Surrogate-model predictions

Si-I, N_i defect and a single Si vacancy side by side
functional: ML-estimated HSE06
energy gain upon v_Si(0) + N_i(0) → v_Si–N_i(0): 2.83 eV

wurtzite AlN, nearest-neighbor pair of interstitial lithium and titanium replacing an aluminum atom
functional: surrogate HSE06
remark: shallow levels aren't counted
(+2/+1) level measured from the valence band maximum: 2.8 eV

ZrO2 in P42/nmc, diffusing Al interstitials, q = +3, tetragonal
functional: estimated HSE06
kinetic barrier to long-range diffusion: 2.16 eV

rock-salt MgO, C_Mg-C_Mg complex
functional: estimated HSE06
binding energy (positive if they attract) (C_Mg(+2) + C_Mg(+2) → C_Mg–C_Mg(+4)): 0.59 eV

Sc2O3 in Ia-3, Pt migration by the interstitial mechanism, bixbyite, charge 0
functional: ML-estimated r2SCAN
migration barrier: 1.55 eV

zinc-blende ZnS, C_S-Ti_Zn pair
functional: surrogate HSE06
remark: shallow levels aren't counted
-1/-2 ionization level above the VBM: 3.34 eV

monoclinic HfO2, substitutional In on the Hf sublattice diffusing with a Hf vacancy in the -5 charge state
functional: ML-estimated r2SCAN
rate-limiting migration barrier: 2.47 eV

diamond-cubic Ge in Fd-3m, In_Ge-Zn_Ge complex
functional: ML-estimated HSE06
remark: shallow levels aren't counted
E(-1/-2) − E_VBM: 0.33 eV

A-type La2O3, Se substituting for O with substitutional Mn on the La site as its nearest neighbour
functional: ML-estimated HSE06
remark: shallow levels aren't counted
thermodynamic charge transition level (+8/+7) from the valence band: 0.3 eV

2H-WS2, substitutional C on the W site immediately neighbouring Se on the S sublattice
functional: ML-estimated HSE06
E_B (neutral): 0.14 eV

wurtzite BeO, I on O's site next to a vacancy of Be
functional: ML-estimated HSE06
binding energy (positive if they attract) (Fermi level at the valence band's top): 5.12 eV

InGaZnO4 in P2/m, Mn_i-O_i pair, an ordered alloy
functional: ML-estimated HSE06
energy released by the reaction Mn_i(+2) + O_i(0) → Mn_i–O_i(+2): 0.66 eV